Predictions of a model fitted to DFT for possibly hypothetical materials:

ML-r2SCAN meta-GGA predicts that LuAuO2 in R-3m, rhombohedral (for T = 300 K) has a phonon thermal conductivity of the isotopically pure crystal of 11.7 W/(m K).
ML-HSE06 hybrid DFT predicts that Na3FeHP2O8 in P-1 has a predicted band gap of 4.14 eV.
ML-r2SCAN meta-GGA predicts that Ge in Cu at 500 K has a ΔG_seg at grain boundaries of -0.39 eV.
ML-r2SCAN+D3 gives Ag29Sb9Te41Se21 glass (remark: a learned potential made the glass) a formation energy E_f of -0.32 eV per atom.
ML-HSE06 hybrid DFT predicts that C15Cl12CsN3O2 in P-1 has a predicted band gap of 3.11 eV.
ML-r2SCAN meta-GGA predicts that amorphous In46Zn27Mg15Sb12 oxide (remark: a learned potential made the glass) has a zero-frequency dielectric constant of 14.6.
ML-r2SCAN+rVV10 with HSE06 band edges gives Fm-3m Ir(111) on Fm-3m Li2Se(110) (remark: this method failed a lab check) an n-type barrier height of 1.31 eV.
ML-r2SCAN with HSE06 band edges predicts that a bismuth dopant on a germanium site (Bi_Ge) in Ca4GeP4 in P42/nmc, tetragonal (in the growth limit that most favours this defect) (remark: further charges may be stable) has a formation energy with the Fermi level at midgap of 1.38 eV.
ML-r2SCAN+rVV10 gives ReCO4N3H6 in P-1, triclinic a predicted band gap of 3.97 eV.
ML-r2SCAN meta-GGA gives Tm6LuP3S6 in P-31m, trigonal (remark: 4f levels left out) a predicted band gap of 0.73 eV.
ML-r2SCAN meta-GGA gives Mo2Co3Ga in Immm, orthorhombic a predicted band gap of 0.00 eV.
ML-r2SCAN meta-GGA gives YThCu6Be4 in P6/mmm a formation energy of -0.16 eV per atom.
ML-HSE06 with spin-orbit coupling where it matters, averaged at 300 K, over all directions gives GaSb3Se6 in Cmc21, orthorhombic an avg. m_h* at the HSE06 level of 0.92 m_e.
ML-r2SCAN with HSE06's shift gives 75.8MgO-24.2Al2O3 glass (mol%) (remark: a learned potential made the glass; this method failed a lab check) a predicted optical band gap (Tauc) of 4.61 eV.
ML-r2SCAN meta-GGA gives the (100) surface of Zn(NO3)2 in Pa-3 (from the bulk band edges) an ionization potential (IP) of 8.73 eV.
ML-r2SCAN meta-GGA gives Tc3MoWS3 in P-4m2, tetragonal an electrical resistivity at 300 K of 62 μΩ-cm.